Values estimated by a neural network (not first-principles results)

With ML-HSE06 hybrid DFT, we obtain for a vanadium substitutional on Zn in Zn₂Ge₃O₈ in No. 12 (remark: further charges may be stable) a transition level above valence band (+1/0) of 3.4 eV.
With ML-HSE06 hybrid DFT, we obtain for a La substitutional on Ca in BaCa₂P₂ in No. 164 (remark: further charges may be stable) a transition level above valence band (+1/0) of 2.1 eV.
Calculations on an O monovacancy in fergusonite dysprosium niobate with ML-HSE06 hybrid DFT (remark: further charges may be stable; 4f levels left out) yield a transition level above valence band (+1/0) of 3.9 eV.
With ML-r2SCAN with HSE06 band edges, we obtain for a F substitutional on O in rubidium tungstate in No. 12 (remark: further charges may be stable) a transition level above valence band (+1/0) of 4.0 eV.
Calculations on a C substitutional on Bi in Sm₃Au₃Bi₄ in No. 220 with ML-r2SCAN+rVV10 with HSE06 band edges (remark: further charges may be stable; 4f levels left out) yield a transition level above valence band (+1/0) of 0.2 eV.
With ML-HSE06 hybrid DFT, we obtain for interstitial O in NiMnIn₂O₆ in No. 14 (remark: further charges may be stable) a transition level above valence band (+1/0) of 0.8 eV.
Calculations on an O monovacancy in lanthanum indate in No. 167 with ML-r2SCAN with HSE06 band edges (remark: further charges may be stable) yield a transition level above valence band (+1/0) of 2.9 eV.
Calculations on Sb on Al's site in AlSb in P63mc with ML-r2SCAN+rVV10 with HSE06 band edges (remark: further charges may be stable) yield a transition level above valence band (+1/0) of 0.7 eV.
Calculations on a Mo substitutional on vanadium in aluminum vanadate in No. 82 with ML-DD-RSH-CAM (remark: further charges may be stable) yield a transition level above valence band (+1/0) of 5.5 eV.
With ML-DD-RSH-CAM, we obtain for a Si substitutional on Al in CdAlAsSe in No. 160 (remark: further charges may be stable) a transition level above valence band (+1/0) of 2.3 eV.
Calculations on a Pd-on-Te antisite in SrPdTeO₆ in No. 149 with ML-r2SCAN with HSE06 band edges (remark: further charges may be stable) yield a transition level above valence band (+1/0) of 0.8 eV.
Calculations on an Al monovacancy in lithium aluminum nitride in No. 14 with ML-r2SCAN with HSE06 band edges (remark: further charges may be stable) yield a transition level above valence band (+1/0) of 1.2 eV.
With ML-DD-RSH-CAM, we obtain for interstitial Ge in Ga₂GeO₅ in No. 58 (remark: further charges may be stable) a transition level above valence band (+1/0) of 6.0 eV.
With ML-HSE06 hybrid DFT, we obtain for an As substitutional on Fe in CrFeRuSi in No. 216 (remark: further charges may be stable) a transition level above valence band (+1/0) of 1.0 eV.
Calculations on a W substitutional on Zn in Cd₂ZnS₃ in No. 44 with ML-r2SCAN+rVV10 with HSE06 band edges (remark: further charges may be stable) yield a transition level above valence band (+1/0) of 2.0 eV.
With ML-r2SCAN with HSE06 band edges, we obtain for interstitial Hf in BiGaHf₂Ti₄O₁₆ in No. 3 (remark: further charges may be stable) a transition level above valence band (+1/0) of 2.9 eV.